Surrogate-model predictions

Q: What does ML-HSE06 give for the C–Fe complex (C_i–Fe_Ti) in rutile titania [P42/mnm]?
A: The association energy (neutral pair from neutral constituents, energy cost of separating the pair) is 2.28 eV.

Q: What does ML-estimated HSE06 give for the F–Cl complex (F_i–Cl_P) in ZB indium(III) phosphide?
A: The association energy (Cl_P⁺² + F_i⁻¹ ⇌ (Cl_P–F_i)⁺¹, energy cost of separating the pair) is 1.07 eV.

Q: What does ML-predicted r²SCAN give for Mo_i migration in zinc-blende aluminium arsenide [F-43m] (q=+1)?
A: The migration barrier is 1.34 eV.

Q: What does estimated HSE06 give for the Sr–Be complex (Sr_Ga–Be_Ga) in wurtzite gallium(III) nitride [P63mc] (remark: shallow levels aren't counted)?
A: The donor level (+1/0) above Ev is 0.37 eV.

Q: What does ML-predicted HSE06 give for the Cd–Al complex (Cd_In–Al_Ga) in indium gallium zinc oxide [P2/m] (an ordered alloy)?
A: The association energy (Al_Ga⁰ + Cd_In⁻¹ ⇌ (Al_Ga–Cd_In)⁻¹, energy cost of separating the pair) is 0.04 eV.

Task: estimate the estimated HSE06 result for the Te–Lu complex (Te_Ge–Lu_Ge) in α-germanium.
Answer: association energy (neutral pair from neutral constituents, energy cost of separating the pair) 1.78 eV

Q: What does ML-r²SCAN give for I_i migration in 4H-carborundum [P63mc] (q=+1)?
A: The migration barrier is 1.84 eV.

Q: What does surrogate HSE06 give for the Zr–Ca complex (Zr_In–Ca_In) in bixbyite indium sesquioxide [Ia-3]?
A: The association energy (Ca_In⁰ + Zr_In⁺¹ ⇌ (Ca_In–Zr_In)⁺¹, energy cost of separating the pair) is 0.25 eV.

Q: What does surrogate HSE06 give for the Hf–Nb complex (Hf_i–Nb_Hf) in o-hafnium dioxide [Pca21] (remark: shallow levels aren't counted)?
A: The double acceptor level (-1/-2) above Ev is 5.22 eV.

Q: What does ML-r²SCAN give for Fe migration by the vacancy mechanism in GaAs [F-43m] (zinc-blende, on Ga's site, paired with a vacancy of Ga, charge -1)?
A: The migration barrier is 2.14 eV.

Q: What does estimated HSE06 give for Be on Mg's site next to Y on Mg's site in MgO [Fm-3m]?
A: The association energy (Be_Mg⁻¹ + Y_Mg⁺¹ ⇌ (Be_Mg–Y_Mg)⁰, energy cost of separating the pair) is 0.88 eV.

Task: estimate the ML-estimated HSE06 result for the F–vacancy complex (F_i–Va_N) in hexagonal boron nitride.
Answer: association energy (Va_N⁰ + F_i⁻¹ ⇌ (Va_N–F_i)⁻¹, energy cost of separating the pair) 2.01 eV

Task: estimate the ML-HSE06 result for the Sn–Lu complex (Sn_Al–Lu_Al) in corundum (aluminium oxide) (remark: shallow levels aren't counted).
Answer: transition level (+1/-1) below Ec 2.41 eV

Task: estimate the ML-HSE06 result for the Re–As complex (Re_Ce–As_Ce) in ceria (cerium(IV) oxide) [Fm-3m].
Answer: association energy (As_Ce⁻¹ + Re_Ce⁺¹ ⇌ (As_Ce–Re_Ce)⁰, energy cost of separating the pair) 0.77 eV

Q: What does ML-predicted r²SCAN give for vacancy-mediated B diffusion on the Ni sublattice in fcc nickel [Fm-3m]?
A: The migration barrier is 1.13 eV.

Q: What does ML-HSE06 give for vacancy-mediated Hf diffusion on the B sublattice in zinc-blende boron monoarsenide [F-43m] (q=-1)?
A: The migration barrier is 3.74 eV.

Q: What does ML-estimated r²SCAN give for Si_i migration in zinc-blende gallium(III) phosphide [F-43m] (q=+2)?
A: The migration barrier is 1.34 eV.

Task: estimate the surrogate HSE06 result for the Ta–Mg complex (Ta_Hf–Mg_Zr) in hafnium zirconate [Pc] (an ordered alloy).
Answer: association energy (Fermi energy at the conduction band edge, energy cost of separating the pair) -0.77 eV

Task: estimate the surrogate HSE06 result for the Co–Sb complex (Co_i–Sb_Sn) in rutile stannic oxide.
Answer: association energy (Fermi energy at the conduction band edge, energy cost of separating the pair) -0.42 eV

Task: estimate the ML-estimated HSE06 result for the N–Al complex (N_O–Al_Ga) in β-gallia [C2/m].
Answer: association energy (Al_Ga⁰ + N_O⁺¹ ⇌ (Al_Ga–N_O)⁺¹, energy cost of separating the pair) -0.15 eV

Q: What does ML-predicted r²SCAN give for Au migration by the interstitial mechanism in CaF2 [Fm-3m] (fluorite-type, charge +1)?
A: The migration barrier is 1.02 eV.

Q: What does ML-predicted HSE06 give for the vacancy–Se complex (Va_Si–Se_O) in hafnon (hafnium orthosilicate) (remark: shallow levels aren't counted)?
A: The triple acceptor level (-2/-3) above Ev is 4.25 eV.

Task: estimate the ML-estimated HSE06 result for B_i migration in rutile germanium oxide [P42/mnm] (q=+1).
Answer: migration barrier 1.64 eV

Task: estimate the surrogate HSE06 result for N on C's site next to interstitial O in C [Fd-3m].
Answer: association energy (N_C⁺¹ + O_i⁰ ⇌ (N_C–O_i)⁺¹, energy cost of separating the pair) 1.26 eV